At the ML-HSE06 with spin–orbit coupling level, Hg0.4375Cd0.5625S/GaP0.25Sb0.75 on In0.375Al0.625As(001) (remark: this method failed a lab check) shows a conduction band offset (GaP0.25Sb0.75 relative to Hg0.4375Cd0.5625S) of 1.10 eV.
According to ML-r2SCAN with HSE06's shift, amorphous Hf44Pb37Si19 oxide (remark: a learned potential made the glass; this method failed a lab check) has an estimated Tauc gap of 3.75 eV.
At the ML-RPBE level, the (110) surface of CaZnSi2O6 [C2/c] shows an adsorption energy of atomic hydrogen at the GGA-RPBE level of 1.14 eV.
At the ML-DFT-r2SCAN level, F14 Kr1 Mg2 Ti2 [P-1] (at T = 300 K) shows a κ_L (isotopically pure) of 1.54 W/mK.
According to ML-DFT-r2SCAN, a (101) slab of Fe5 Ir1 V6 [Immm] has a workfunction of 3.96 eV.
According to ML-r2SCAN+rVV10 with HSE06 band edges, 1L germanium selenide supported on zinc(10-10) (remark: this method failed a lab check) has an electron injection barrier of 0.85 eV.
According to ML-r2SCAN+rVV10, bilayer Th5Sb2O4 (remark: this method failed a lab check) has a work of separation W_sep of 0.382 J m⁻².
At the ML-DFT-r2SCAN level, Bi1 Ca6 Ni1 Ru1 [P21/m] shows a G of 16.3 GPa.